Within ML-r²SCAN+rVV10, Ba(110) deposited on GaPO4(01−12) (remark: this method failed a lab check) is found to have a work of separation (WoS) of 2.21 J/m2.

The (0001) facet of hexagonal SSn (P63/mmc) was studied in ML-r²SCAN+rVV10, where its vacuum work function equals 3.94 eV.

Within ML-r²SCAN, La4CdZn5 (P4/mmm) is found to have an estimated E_gap of 0.00 eV.

Within ML-r²SCAN+rVV10 with HSE06 band edges, P6/mmm MgB2(0001) on R-3m SrCN2(01-12) (remark: this method failed a lab check) is found to have an Ec − EF at the interface of 2.16 eV.

Within an ML model of a dielectric-dependent hybrid + SOC, SrTiO3/YSc0.25In0.75O3, strained to Sr0.5Ca0.5HfO3 (001) (remark: this method failed a lab check) is found to have a valence band offset Ev(SrTiO3) − Ev(YSc0.25In0.75O3) of 0.40 eV.

Within ML-r²SCAN+rVV10, Amm2 BaTiO3(100) on I-42d CuInSe2(110) (remark: this method failed a lab check) is found to have a work of interfacial separation of 0.71 J/m2.

Within ML-r²SCAN, SrIr3Al2 (P6/mmm) is found to have a ΔHf of -0.72 eV per atom.

melt-quenched amorphous ZrO2–Y2O3 (95.8 mol% ZrO2, 4.2 mol% Y2O3) was studied in ML-r²SCAN with HSE06's shift (remark: a learned potential made the glass; this method failed a lab check), where its estimated Eg (Tauc) equals 5.09 eV.

melt-quenched amorphous Ge42Se22S36 (at.%) was studied in ML-r²SCAN+rVV10 (remark: a learned potential made the glass), where its elastic modulus equals 25.3 GPa.

hexagonal InN(11-20)/tetragonal CuGaSe2(110) was studied in ML-r²SCAN+rVV10 with HSE06 band edges, where its valence band offset Ev(InN) − Ev(CuGaSe2) equals -0.74 eV.

Within ML-r²SCAN and r²SCAN+rVV10, orthorhombic Ge2MnSe4 (Pnma) is found to have a total (electronic + ionic) dielectric constant of 20.6.

Within ML-r²SCAN, monoclinic As2FeMn (C2/m) is found to have a room-temperature resistivity of 43.3 μΩ·cm.